ML estimates for real and hypothetical materials (not calculations):

Calculations on WZn2CaN4 [I-42m] with ML-DFT (r2SCAN) yield a Debye temperature from the mean lattice vibrational frequency of 680 K.